Calculated results with some random noise added

When the 1NN complex of the Sc-on-Ga substitution with an extra Ga atom between lattice sites in wurtzite GaN is calculated with approximate HSE06 (remark: Sc_Ga–Ga_i(+3) has rearranged away from the named sites), the fixed-charge binding energy (q = +3) is 1.49 eV. When a complex of substitutional Cl on the S sublattice and Re in place of one Mo atom in bulk 2H-MoS2 is calculated with approximate HSE06 (remark: the donor level of Re_Mo is probably too deep), the binding energy of the +2 complex is -1.03 eV. When Al on Zr's site next to a vacancy of O in HfZrO4 (Pc) (an ordered alloy) is calculated with approximate HSE06, the binding energy (attraction positive) for Al_Zr(0) + v_O(+2) → Al_Zr–v_O(+2) is 1.03 eV. We ran approximate HSE06 on interstitial Al [+1] in MgO (Fm-3m) (rock-salt) and found that its activation energy for migration (in all three dimensions) is 1.44 eV. We ran approximate HSE06 on Mg occupying one Si site and the Be_Si substitutional defect side by side in 4H-SiC and found that its binding energy (positive if they attract) (Be_Si(-2) + Mg_Si(-1) → Be_Si–Mg_Si(-3)) is -0.5 eV. When interstitial O in InGaZnO4 (P2/m) (an ordered alloy) is calculated with approximate HSE06, the +1/0 thermodynamic level (from VBM) is 0.81 eV. When Hf interstitial with charge +4 in YF3 (Pnma) (orthorhombic) is calculated with approximate HSE06 (remark: The lowest form's or the saddle's largest moves, in the smaller cell and then in HSE06, add up to over 0.8 Å, so HSE06's value is less sure), the energy barrier for diffusion (excluding formation) (along [0 1 0]) is 1.85 eV. When a Be atom occupying a Ga site paired with C substituting for O in beta-Ga2O3 (C2/m) is calculated with approximate HSE06, the ε(+1/-1) referenced to the valence band edge is 3.44 eV. We ran approximate HSE06 on N at an O site paired with a missing O atom in HfSiO4 (I41/amd) and found that its stabilization energy of the pair in N_O(-1) + v_O(+2) → N_O–v_O(+1) is 0.69 eV. We ran approximate HSE06 on Hf on Zr's site next to Sc on Zr's site in monoclinic ZrO2 and found that its neutral-state association energy is -0.43 eV. When H_int carrying total charge +1 in Si2N2O (orthorhombic) is calculated with approximate r2SCAN, the migration barrier (along [0 0 1]) is 2.06 eV. We ran approximate HSE06 on a complex of a C_Si substitution and interstitial potassium in α-quartz SiO2 and found that its (+1/0) level measured from the valence band maximum is 5.74 eV. When a Zn_Al substitution paired with substitutional zirconium on the aluminum sublattice in wurtzite AlN (P63mc) is calculated with approximate HSE06, the neutral binding energy is 4.17 eV. We ran approximate HSE06 on the first-neighbour pair formed by an empty O lattice site and H at an interstitial site in α-Al2O3 and found that its association energy for v_O(0) + H_i(-1) → v_O–H_i(-1) is 0.34 eV. When Si on the Hf sublattice immediately neighbouring the Zr-on-Hf substitution in HfO2 (Pca21) is calculated with approximate HSE06, the energy of the -1/-2 transition above the valence band top is 4.7 eV. We ran approximate HSE06 on the nearest-neighbour configuration of N substituting for O and one Ti atom in place of a host In atom in bixbyite In2O3 and found that its binding energy when E_F lies at mid-gap is 0.63 eV. We ran approximate HSE06 on S on P's site next to a vacancy of In in zinc-blende InP (remark: S_P–v_In can rearrange into a lower defect) and found that its 0/-1 thermodynamic level (from VBM) is 1.13 eV. We ran approximate HSE06 on interstitial arsenic diffusion in SrTiO3 (I4/mcm) (tetragonal, charge +3) (remark: At the highest saddle the closed shell isn't the lowest electronic state) and found that its kinetic barrier to long-range diffusion (in all three dimensions) is 2.22 eV. We ran approximate HSE06 on a vacancy on the P site beside S in place of one P atom in zinc-blende GaP (remark: the host may rearrange around S_P–v_P(0); S_P–v_P can rearrange into a lower defect; v_P can rearrange into a lower defect) and found that its binding energy for all-neutral constituents is 1.78 eV. We ran approximate HSE06 on the H_i defect paired with Al substituting for C at nearest-neighbour distance in diamond and found that its thermodynamic charge transition level (-1/-2) from the valence band is 4.24 eV. When a nearest-neighbor pair of a Sb atom occupying a Ge site and a S_Ge substitution in alpha-Ge is calculated with approximate HSE06, the binding energy (positive if they attract) (between neutral defects) is 1.12 eV. We ran approximate HSE06 on a complex of gold substituting for silicon and a boron atom occupying a silicon site in diamond cubic Si (remark: at or just beyond a band edge in HSE06) and found that its energy of the +2/+1 transition above the valence band top is 0.08 eV. When a F atom occupying an O site paired with a Be vacancy in α-BeO is calculated with approximate HSE06, the reaction energy gain for F_O(-1) + v_Be(-2) → F_O–v_Be(-3) is 0.16 eV. When the V_Ca defect and the Ca vacancy side by side in cubic CaF2 is calculated with approximate HSE06 (remark: v_Ca–v_Ca(-3) may not be converged; v_Ca–v_Ca(-4) may not be converged), the ε(-3/-4) measured down from the conduction band edge is 5.7 eV.